Estimates, from a fitted model

For each compound: ML-estimated highest phonon frequency [cm-1]; ML-estimated bulk modulus B [GPa]; ML-estimated thermal conductivity [W/(m K)]
TiB<sub>66</sub> = 1163, 211, 55
LaAl<sub>3</sub>B<sub>4</sub>O<sub>12</sub> = 1367, 180, 6.6
RbNb<sub>3</sub>(WO<sub>6</sub>)<sub>2</sub> = 928, 129, 2.5
AlZr<sub>4</sub>N<sub>3</sub> = 535, 195, 11
Al<sub>2</sub>FeS<sub>4</sub> = 510, 59, 2.8
Dy<sub>0.25</sub>Ti<sub>0.75</sub>C<sub>0.95</sub> = 698, 210, 23
Zn6As7 = 259, 69, 1.8
Sb<sub>2</sub>P = 271, 41.5, 10
Ba<sub>4</sub>MgB<sub>4</sub>H<sub>6</sub>C<sub>2</sub>O<sub>18</sub> = 2723, 58, 1.4
TeS<sub>3</sub> = 403, 14.3, 1.6
NiWS4 = 462, 54, 5.9
Ca<sub>0.91</sub>Er<sub>0.09</sub>B<sub>6</sub> = 1315, 162, 20
K3Pr4SbO9 = 628, 74, 1.0
Rb<sub>3</sub>TaS<sub>8</sub> = 488, 19.3, 0.9
Y<sub>0.01</sub>Sc<sub>0.99</sub>N = 392, 221, 21
CeSb<sub>2</sub>Pd = 176, 77, 9